Ga2Ti3O9 in P-1 by ML-r2SCAN+U => shear modulus G 89 GPa
NaCo2Se2 in I4/mmm by ML-r²SCAN => shear modulus G 23 GPa
NaSH·H2O in C2/m by ML-r²SCAN => shear modulus G 8 GPa
Ba8AsN2 in C2/m by ML-r2SCAN+rVV10 => shear modulus G 4.2 GPa